BaB2O4 [Pccn], (010) surface
functional: ML-DFT-r2SCAN
ionization potential (IP): 5.99 eV